ML-HSE06 hybrid DFT gives the O_N defect in ordered In0.75Al0.25N [Cm] (remark: further charges may be stable) a transition level ε(0/+) measured from the VBM of 1.4 eV.

ML-r2SCAN meta-GGA gives the YCu2/4H-SiC(0001) interface a specific interfacial energy of 1.2 J/m2.

ML-r²SCAN+rVV10 predicts that Pt(111) in contact with Ti2N(101) (remark: this method failed a lab check) has a reversible work per unit area to separate the interface into two free surfaces of 4.5 J/m2.

ML-HSE06 hybrid DFT gives NaTaHg2F8 [I422] an estimated energy band gap of 3.9 eV.

ML-r2SCAN meta-GGA predicts that the ScB12/InP(001) interface has a specific interfacial energy of 1.4 J/m2.

ML-HSE06 + spin-orbit coupling predicts that a Ge0.71875Si0.28125/Zn0.75Mg0.25Se0.6875Te0.3125 heterostructure, strained to Si0.5Ge0.5 (110) (remark: this method failed a lab check) has a conduction-band offset (Zn0.75Mg0.25Se0.6875Te0.3125 minus Si0.28125Ge0.71875) of 0.1 eV.

ML-r2SCAN meta-GGA gives a-Fe-Al-In (14 at.% Al and 12 at.% In, balance Fe) (remark: a learned potential made the glass) a mass density of 7.1 g cm⁻³.

ML-r2SCAN meta-GGA gives AgAs2Zn5 [I4/mmm] an incompressibility of 74 GPa.

an ML model of a dielectric-dependent hybrid + spin-orbit coupling predicts that β-Al0.75Ga1.25O3/β-Al0.25In0.5Ga1.25O3 on β-Ga2O3(−201) (remark: this method failed a lab check) has a conduction-band offset (β-Al0.25In0.5Ga1.25O3 minus β-Al0.75Ga1.25O3) of -0.6 eV.

ML-HSE06 hybrid DFT gives the V_Sb defect in SbSiTe3 [R-3] (remark: further charges may be stable) a transition level ε(0/+) measured from the VBM of 0.0 eV.

ML-r2SCAN meta-GGA predicts that the (111) face of Si3Zn [Pm-3n] has a workfunction of 4.6 eV.

ML-r²SCAN, quasi-harmonic to first order gives Rh7Ni2 [Cmcm] a r2SCAN-calculated average linear thermal expansivity at T = 300 K of 10 10⁻⁶/K.

ML-r2SCAN meta-GGA predicts that the (110) face of MoGa26As27 [F-43m] has a γ_surf of 0.7 J/m2.

ML-r²SCAN with HSE06 band edges predicts that the Ni3Ge/BeTe(110) interface (remark: this method failed a lab check) has an E_c − E_F at the interface of 1.7 eV.

ML-r²SCAN with HSE06 band edges gives the V_Sb defect in Nb3Sb2Bi5 [I-43m] (remark: further charges may be stable) a transition level ε(0/+) measured from the VBM of 0.5 eV.

ML-r2SCAN meta-GGA gives the (001) face of Hf9Al2Cu5 [P21/c] a workfunction of 4.1 eV.

ML-HSE06 + spin-orbit coupling gives a GaSb/Cd0.125Mg0.875S0.4375Te0.5625 heterostructure, strained to ZnTe (001) (remark: this method failed a lab check) a valence-band offset (GaSb minus Cd0.125Mg0.875S0.4375Te0.5625) of 1.6 eV.

ML-r²SCAN+rVV10 with HSE06 band edges predicts that Zr on Ac's site in AcCl3 [P63/m] (remark: further charges may be stable) has a transition level ε(-/0) measured from the VBM of 5.1 eV.

ML-r2SCAN meta-GGA predicts that the (001) face of Na3LuAt6 [C2/m] has a γ_surf of 0.1 J/m2.

ML-r²SCAN+rVV10 with HSE06 band edges predicts that Cl on Se's site in NaPrSe2 [Fd-3m] (remark: further charges may be stable; 4f levels left out) has a transition level ε(0/+) measured from the VBM of 2.3 eV.

ML-HSE06 hybrid DFT gives Mg2Al2O5 [P-1] an ε_∞ of 2.9.

ML-r²SCAN+rVV10 gives SrBi3Se6 [P21/m] a formation enthalpy of -0.7 eV atom⁻¹.

ML-r²SCAN+rVV10 predicts that melt-quenched amorphous titanium scandium tungsten oxide (Sc/(Ti+Sc+W) = 0.25, W/(Ti+Sc+W) = 0.05) (remark: a learned potential made the glass) has a formation energy E_f of -3.4 eV atom⁻¹.

ML-r²SCAN+rVV10 with HSE06 band edges gives Li2S(110) deposited on Mg3Sb2(10-11) a valence-band offset (Li2S minus Mg3Sb2) of -2.7 eV.

an ML model of a learned potential predicts that melt-quenched amorphous SiYON (33.3 at.% Si, 1.4 at.% Y, 58.8 at.% O and 6.5 at.% N) has a mass density of 2.4 g cm⁻³.

ML-r²SCAN+rVV10 gives C5H9N2O8Dy [C2221] an effective mass of a hole (m*_h) of 6 mₑ.

ML-r²SCANh gives Ba4Nb2Te9 [P63/m] (remark: without LO-TO splitting) a highest optical phonon frequency at Γ of 225 cm-1.

ML-r²SCAN with HSE06 band edges gives the N_S defect in Zn3B2S6 [C2/c] (remark: further charges may be stable) a transition level ε(0/+) measured from the VBM of 0.2 eV.

ML-r²SCAN+U predicts that rubidium hexafluorouranate(IV) [Immm] (remark: without LO-TO splitting) has a highest optical phonon frequency at Γ of 462 cm-1.

ML-r2SCAN meta-GGA gives KCa2GaSe4 [Pmn21] a static ε_r of 10.

ML-r²SCAN with HSE06 band edges predicts that ZrFe2 on Si(111) (remark: this method failed a lab check) has an E_c − E_F at the interface of 0.3 eV.

ML-r2SCAN meta-GGA predicts that amorphous W37Se47In16 (remark: a learned potential made the glass) has a dielectric constant κ (static) of 19.